compound & method & remark & n-SBH [eV] \\
\hline
NbNi$_{3}$/GaAs(001) Schottky contact & ML-r2SCAN with HSE06 band edges & this method failed a lab check & 0.67 \\
Ni$_{5}$Ga$_{3}$/4H-SiC(0001) Schottky contact & ML-r2SCAN with HSE06 band edges & this method failed a lab check & 1.36 \\